Machine-learning estimates, not calculations

According to surrogate r2SCAN+rVV10, Nb3Si2(100) [P4/mbm] on top of Cu(110) [Fm-3m] has a work of separation of 3.77 J/m². According to surrogate r2SCAN+rVV10, Nb3Se4(11-20) [P6_3/m] on top of Be(0001) [P6_3/mmc] has a work of separation of 0.81 J/m². According to surrogate r2SCAN+rVV10, Fd-3m Si(100) on I-42m Cu2HgSiTe4(001) has a work of separation of 1.16 J/m². At the surrogate r2SCAN+rVV10 level, a Bi(0001)/V2C(110) stack (remark: this method has passed no lab check, and failed one on pairs that react) shows a work of separation of 2.04 J/m². According to surrogate r2SCAN+rVV10, LaRh2(110) [Fd-3m] on top of Nb3Ge(110) [Pm-3n] has a work of separation of 5.34 J/m². At the surrogate r2SCAN+rVV10 level, Co(0001) on Nb2C(0001) (anti-CdI2 structure) (remark: this method has passed no lab check, and failed one on pairs that react) shows a work of separation of 5.18 J/m². At the surrogate r2SCAN+rVV10 level, HoMg(100) [Pm-3m] on top of MoC(10-11) [P-6m2] shows a work of separation of 3.47 J/m². According to surrogate r2SCAN+rVV10, W(100) [Pm-3n] on top of Nb3Te(110) [Pm-3n] has a work of separation of 5.68 J/m². At the surrogate r2SCAN+rVV10 level, P-3m1 SiTe2(01-11) on P-3m1 PtSe2(0001) shows a work of separation of 0.26 J/m². According to surrogate r2SCAN+rVV10, CaSO4(001) [Cmcm] on top of BaMg2As2(0001) [P-3m1] has a work of separation of 0.45 J/m². At the surrogate r2SCAN+rVV10 level, a Ni(111)/TaSi2(0001) stack (remark: this method has passed no lab check, and failed one on pairs that react) shows a work of separation of 4.71 J/m². At the surrogate r2SCAN+rVV10 level, P21/c LaTaO4(100) on R-3m NaLuS2(10-14) shows a work of separation of 1.15 J/m². At the surrogate r2SCAN+rVV10 level, Pm-3n Mo3Ge(110) on I4/mcm BaTe2(112) (remark: this method failed a lab check: work of separation) shows a work of separation of 2.5 J/m². According to surrogate r2SCAN+rVV10, Al(100) [Fm-3m] on top of ThNi2(0001) [P6/mmm] has a work of separation of 4.25 J/m². At the surrogate r2SCAN+rVV10 level, P-6m2 MoP(10-11) on Fddd TiGe2(001) shows a work of separation of 3.53 J/m². According to surrogate r2SCAN+rVV10, Ti2AlN(0001) [P6_3/mmc] on top of Mg3P2O8(011) [P2_1/c] (remark: this method failed a lab check: work of separation) has a work of separation of 1.12 J/m². According to surrogate r2SCAN+rVV10, I41/amd Sn(110) on I4/mmm Sm2O2Te(101) (remark: this method failed a lab check: work of separation) has a work of separation of 0.76 J/m². According to surrogate r2SCAN+rVV10, TlF3(010) [Pnma] on top of MgH2(100) [P4_2/mnm] has a work of separation of 2.32 J/m². At the surrogate r2SCAN+rVV10 level, CuAu3(100) [Pm-3m] on top of Tc(10-10) [P6_3/mmc] shows a work of separation of 3.94 J/m². According to surrogate r2SCAN+rVV10, CaF2(111) [Fm-3m] on top of Sc2Si2O7(010) [C2/m] has a work of separation of 1.1 J/m². At the surrogate r2SCAN+rVV10 level, NbSe3(10-1) [P2_1/m] on top of Ir(111) [Fm-3m] shows a work of separation of 1.35 J/m². According to surrogate r2SCAN+rVV10, ThN(100) [Fm-3m] on top of HfZrO4(101) [P-1] [baddeleyite (-101)] (remark: this method failed a lab check: work of separation) has a work of separation of 1.69 J/m². At the surrogate r2SCAN+rVV10 level, Sc2C(01-11) [P-3m1] on top of FeSn(20-21) [P6/mmm] shows a work of separation of 2.18 J/m². According to surrogate r2SCAN+rVV10, HfW2(110) [Fd-3m] on top of GdNbO4(010) [C2/c] (remark: this method failed a lab check: work of separation) has a work of separation of 2 J/m². At the surrogate r2SCAN+rVV10 level, P4/mmm NbIr(100) on Fm-3m KI(110) (remark: this method failed a lab check: work of separation) shows a work of separation of 0.91 J/m². According to surrogate r2SCAN+rVV10, Ru5Si3(010) [Pbam] on top of YCu5(10-10) [P6/mmm] has a work of separation of 3.89 J/m². According to surrogate r2SCAN+rVV10, Fm-3m NbN(100) on P63mc PbI2(0001) [4H polytype] (remark: this method failed a lab check: work of separation) has a work of separation of 0.44 J/m². At the surrogate r2SCAN+rVV10 level, W(110) [Im-3m] on top of TiIr3(100) [Pm-3m] shows a work of separation of 6.29 J/m². At the surrogate r2SCAN+rVV10 level, ZrRh3(110) [Pm-3m] on top of AuSn4(110) [Ccce] shows a work of separation of 3.6 J/m². At the surrogate r2SCAN+rVV10 level, CuPd(110) on Ta-ended TaN(10−12) (tungsten carbide structure) (remark: this method has passed no lab check, and failed one on pairs that react) shows a work of separation of 4.12 J/m². According to surrogate r2SCAN+rVV10, In(110) [I4/mmm] on top of FeB(110) [Pnma] has a work of separation of 1.7 J/m². At the surrogate r2SCAN+rVV10 level, Pnma Mg2SiO4(010) on R-3c AlF3(01-12) shows a work of separation of 2.04 J/m².